Estimated by a model fitted to DFT

[ML-estimated r²SCAN+rVV10] CuAl(001) on top of BaMg2Sb2(0001) (remark: this method failed a lab check: work of separation): separation work = 1.5 J m⁻²
[ML-estimated r²SCAN+rVV10] Os(0001) on top of YGe3(010): separation work = 4.11 J m⁻²
[ML-estimated r²SCAN+rVV10] Ni3Si(100) on top of YZn(100): separation work = 4.36 J m⁻²
[ML-estimated r²SCAN+rVV10] Li(110) on top of YTaO4(11-1) (remark: this method failed a lab check: work of separation): separation work = 1.2 J m⁻²
[ML-estimated r²SCAN+rVV10] Ce(111)/ZnO(11−20) (remark: this method failed a lab check: a work of adhesion's change between two substrates): ideal work of separation (W_sep) = 2.37 J m⁻²
[ML-estimated r²SCAN+rVV10] Pm-3m YPd3(100) on P63/mmc BaAgP(10-10) (remark: this method failed a lab check: work of separation): separation work = 1.87 J m⁻²
[ML-estimated r²SCAN+rVV10] LiGa(110) on top of CuAlTe2(001) (remark: this method failed a lab check: work of separation): separation work = 0.93 J m⁻²
[ML-estimated r²SCAN+rVV10] Pnma Ir2Si(001) on P-3m1 SiTe2(01-11): separation work = 2.38 J m⁻²
[ML-estimated r²SCAN+rVV10] Li3Sb(110) on top of Si(100): separation work = 1.4 J m⁻²
[ML-estimated r²SCAN+rVV10] YPtSb(110) on top of SrZrN2(10-14): separation work = 1.09 J m⁻²
[ML-estimated r²SCAN+rVV10] Pd13Te3(100) on top of ScPt3(100): separation work = 3.5 J m⁻²
[ML-estimated r²SCAN+rVV10] ScPt(110) on top of MgF2(101) (remark: this method failed a lab check: work of separation): separation work = 1.28 J m⁻²
[ML-estimated r²SCAN+rVV10] P63/mmc BN(0001) on Fd-3m C(100): separation work = 1.22 J m⁻²
[ML-estimated r²SCAN+rVV10] YB12(100) on top of VIr3(100): separation work = 6.45 J m⁻²
[ML-estimated r²SCAN+rVV10] Cu3Au(111)/Ca-terminated CaTiO3(010) (remark: this method failed a lab check: a work of adhesion's change between two substrates): ideal work of separation (W_sep) = 0.97 J m⁻²
[ML-estimated r²SCAN+rVV10] Ta(110) on CeO2(110) (fluorite structure) (remark: this method failed a lab check: a work of adhesion's change between two substrates): ideal work of separation (W_sep) = 3.02 J m⁻²
[ML-estimated r²SCAN+rVV10] Al4CO4(010) on top of BaSiO3(001): separation work = 0.97 J m⁻²
[ML-estimated r²SCAN+rVV10] R-3m Bi2Te3(0001) on P4/nmm BiOF(001): separation work = 0.28 J m⁻²
[ML-estimated r²SCAN+rVV10] ThN(100) on top of Ba3SnO(100): separation work = 1.25 J m⁻²
[ML-estimated r²SCAN+rVV10] YB2(11-20) on top of Bi2In4S9(001) (remark: this method failed a lab check: work of separation): separation work = 2.48 J m⁻²
[ML-estimated r²SCAN+rVV10] LaN(100) on top of InSbS3(001): separation work = 0.71 J m⁻²
[ML-estimated r²SCAN+rVV10] P4/mmm SrNb4O6(001) on Im-3m Ir3Ge7(100): separation work = 1.55 J m⁻²
[ML-estimated r²SCAN+rVV10] Fd-3m La2Sn2O7(100) on I41/a CaWO4(001): separation work = 1.22 J m⁻²
[ML-estimated r²SCAN+rVV10] Pnma Ru2Si(100) on R-3m KSmS2(0001) (remark: this method failed a lab check: work of separation): separation work = 0.87 J m⁻²